Q: What does ML-r2SCAN on a learned potential's paths give for Ca diffusion via vacancies in CaIrS₃ in Cmcm (path: the easiest)?
A: The migration barrier is 1.4 eV.

Task: estimate the ML-r2SCAN on a learned potential's paths result for O diffusion via vacancies in Be₃SiO₅ in P1̄ (ion charge: -2, path: the easiest).
Answer: migration barrier 1.6 eV

Task: estimate the ML-HSE06 on a learned potential's paths result for Te diffusion via vacancies in ordered ZnTe₀.₇₅S₀.₂₅ in Pmn2₁ (ion charge: 2, path: the easiest).
Answer: migration barrier 1.4 eV

Q: What does ML-r2SCAN on a learned potential's paths give for Li diffusion via vacancies in LiCaP₃O₉ in P6̄c2 (ion charge: 1, path: the easiest)?
A: The migration barrier is 1.0 eV.

Task: estimate the ML-r2SCAN on a learned potential's paths result for Ge diffusion via vacancies in BeAl₂Ge₂O₈ in I4₁/acd (ion charge: 1, path: the easiest).
Answer: migration barrier 1.9 eV

Task: estimate the ML-r2SCAN on a learned potential's paths result for Sb diffusion via vacancies in Fe₄Sn₉Sb₂Se₂O in Cm (path: the easiest).
Answer: migration barrier 1.1 eV

Q: What does ML-r2SCAN+rVV10 on a learned potential's paths give for Ge diffusion via vacancies in ordered GeTe₀.₂₅S₀.₇₅ in P1̄ (ion charge: 2, path: the easiest)?
A: The migration barrier is 0.8 eV.

Q: What does ML-r2SCAN on a learned potential's paths give for migration of the Cu interstitial in Mg₃Ti₄V₈Cu₆Si₃ in Pm (ion charge: 1, path: the easiest)?
A: The migration barrier is 0.3 eV.

Task: estimate the ML-HSE06 on a learned potential's paths result for Nd diffusion via vacancies in Nd₂Te₄O₁₁ in C2/c (ion charge: 3, path: the easiest).
Answer: migration barrier 2.1 eV

Q: What does ML-HSE06 on a learned potential's paths give for migration of the Ca interstitial in Ca₂Ga₂GeO₇ in P2₁ (ion charge: 2, path: the easiest)?
A: The migration barrier is 0.5 eV.

Q: What does ML-r2SCAN on a learned potential's paths give for Sb diffusion via vacancies in Cd₂Sb₂O₇ in P3₁21 (ion charge: 2, path: the easiest)?
A: The migration barrier is 2.3 eV.

Q: What does ML-r2SCAN+rVV10 on a learned potential's paths give for migration of the Kr interstitial in NaKr₇ in C2/m (path: the easiest)?
A: The migration barrier is 0.3 eV.